Surrogate-model predictions

ML-HSE06 gives rhenium in place of one carbon atom next to substitutional titanium on the silicon sublattice in 4H-SiC a fixed-charge binding energy (q = 0) of 1.15 eV. ML-r2SCAN predicts that the +1 state of Hf_i in In0.5Ga0.5As, with In and Ga in alternate (001) planes (the real alloy is mostly random) has a migration barrier of 1.26 eV. ML-HSE06 gives a complex of the Pd-on-Si substitution and the Co_i defect at nearest-neighbour separation in diamond cubic Si (remark: shallow levels aren't counted) a transition level above valence band (+1/0) of 0.48 eV. ML-estimated HSE06 gives Te on N's site next to a vacancy of N in wurtzite AlN (P63mc) (remark: shallow levels aren't counted) a 0/-1 thermodynamic level below the CBM of 0.71 eV. ML-predicted HSE06 predicts that N at a site normally held by O with a vacant Hf site as its nearest neighbour in polar orthorhombic HfO2 (remark: shallow levels aren't counted) has a -1/-3 charge-state transition energy above the VBM of 2.95 eV. estimated HSE06 predicts that Mo occupying one Sc site adjacent to W occupying one Sc site in cubic Sc2O3 (Ia-3) (remark: shallow levels aren't counted) has a transition level above valence band (-2/-3) of 5.64 eV. ML-estimated HSE06 gives a single Zn atom replacing Al in the first coordination shell of one Ni atom in an interstitial position in α-Al2O3 (R-3c) a pair binding energy at total charge +2 of 1.45 eV. estimated HSE06 gives Sb replacing a W atom paired with a F_i interstitial in 2H-WS2 (P63/mmc) a complex binding energy, Sb_W(-1) + F_i(-1) + h⁺ → Sb_W–F_i(-1) of -0.19 eV. ML-estimated HSE06 gives the Se_P-Y_Ga pair in zinc-blende GaP a charge-neutral pair binding energy of 0.13 eV. estimated HSE06 predicts that a Cr interstitial beside a Ga_Zr substitution in monoclinic ZrO2 (P21/c) has a binding energy in the neutral charge state of 4.08 eV. ML-estimated HSE06 gives a nearest-neighbor pair of a C_i interstitial and substitutional C on the Ga sublattice in wurtzite GaN (P63mc) (remark: shallow levels aren't counted) a position of the +2/+1 level above the VBM of 1.22 eV. ML-HSE06 predicts that Sb at a site normally held by Si directly beside one Ga atom in place of a host Si atom in β-Si3N4 has an equilibrium binding energy at the conduction band's bottom of -1.24 eV.